{"compound": "Si29.9Bi4.1O66 glass", "method": "ML-r²SCAN with HSE06's shift", "remark": "a learned potential made the glass; this method failed a lab check", "estimated Tauc-plot optical bandgap [eV]": 5.36}
{"compound": "Bi23.4Ba20.8O55.8 glass", "method": "ML-r²SCAN with HSE06's shift", "remark": "a learned potential made the glass; this method failed a lab check", "estimated Tauc-plot optical bandgap [eV]": 3.09}